None of the values below was calculated or measured; each is a machine-learned estimate of what the named method would yield. Some random noise has been added.

If you need the complex binding energy (positive means attraction) for neutral defects for Ta on Al's site next to interstitial Ru in theta-Al2O3 (C2/m), surrogate DFT-HSE06 gives 2.1 eV.
For reference, the surrogate DFT-HSE06 association energy (neutral defects, > 0 is attractive) for Nb on the Ge site neighboring Cr on the Si site in zinc-blende GeSi (No. 216, compositionally ordered alloy) is 2.6 eV.
For a system consisting of the platinum(111)/vanadium nitride (001) junction incorporating F at a coverage of 0.43 ML (remark: not checked against measurements), the surrogate DFT-r2SCAN relaxed work of adhesion is 0.2 J/m².
Surrogate DFT-r2SCAN predicts the energy of segregation (dopant at the optimal interface site minus dopant in the semiconductor) for the Fe interstitial at the buried interface of cobalt-covered germanium(110) (remark: an idealized interface) to be about -3.2 eV.
Modelling an As–Ta defect pair (As_N–Taᵢ) in beta-silicon nitride with surrogate DFT-HSE06, one finds that the pairing energy for neutral pair from neutral constituents (isolated defects minus complex) is 0.74 eV.
Question: For the (Au_{Ga} + Cl_{i}) complex in GaP, what is the association energy (positive = bound) for neutral pair from neutral constituents in surrogate DFT-HSE06? Answer: 1.0 eV.
With surrogate DFT-r2SCAN, the best-site segregation energy (interface minus semiconductor interior) for the Ru_i defect at the boundary between silicon(110) and a film of strontium monosilicide (remark: an idealized interface) is -1.9 eV.
With surrogate DFT-r2SCAN, the segregation energy (minimum dopant energy over interface sites minus its energy within the semiconductor) for the niobium digermanide (CrSi2 type)/SiGe(110) interface with the Sn_Si substitutional defect (remark: an idealized interface) is about -0.45 eV.
With exchange and correlation described by surrogate DFT-HSE06, the defect-defect binding energy for P substituting for Se next to Si at a site normally held by Se in single-layer molybdenum diselenide (remark: all defects neutral) is 0.40 eV.
The surrogate DFT-HSE06 data give the incremental binding energy (separate cluster and interstitial minus the combined complex, all neutral) for one W atom in an interstitial position added to a vacancy whose nearest neighbours include three In in α-germanium as about 2.2 eV.
Next is Sb on Al's site next to interstitial Cu in theta-Al2O3 (C2/m), where surrogate DFT-HSE06 puts the binding energy (neutral pair from neutral constituents, energy cost of separating the pair) at about 0.7 eV.
Applied to the C_i defect at the boundary between silicon(001) and a film of rhodium germanide (remark: an idealized interface), surrogate DFT-r2SCAN gives the bulk-to-interface segregation energy as -2.3 eV.
For a substitutional Ti impurity at the Zr site complexed with a substitutional Au impurity at the Zr site in monoclinic zirconium dioxide (P2_1/c), the surrogate DFT-HSE06 binding energy (positive if they attract) (between neutral defects) is 0.34 eV.
Property: binding energy (positive if they attract) (between neutral defects); system: the complex formed by an antimony-on-silicon substitution and an yttrium-on-silicon substitution in zinc-blende SiGe (ordered alloy); surrogate DFT-HSE06 value: about 1.7 eV.
Checked the surrogate DFT-HSE06 E_bind (neutral pair from neutral constituents, positive means attraction) for interstitial vanadium next to interstitial Zn in HfSiO4 (I41/amd) and got -0.5 eV.
